Estimated by a model fitted to DFT

an Au(100)/KErS2(0001) stack was studied in surrogate r2SCAN+rVV10 (remark: this method failed a lab check: work of separation), where its work of separation W_sep equals 0.42 J m-2.

the fluorite-structured CdF2(111)–Mg(0001) interface was studied in surrogate r2SCAN+rVV10 (remark: this method failed a lab check: a work of adhesion's change between two substrates), where its work of separation W_sep equals 1.69 J m-2.

the La-terminated X1 oxyorthosilicate-structured La2SiO5(010)–Sb(0001) interface was studied in surrogate r2SCAN+rVV10 (remark: this method failed a lab check: a work of adhesion's change between two substrates), where its work of separation W_sep equals 0.41 J m-2.

Within surrogate r2SCAN+rVV10, a Zr(10-11)/PbSe(110) stack (remark: this method failed a lab check: work of separation) is found to have a work of separation W_sep of 2.32 J m-2.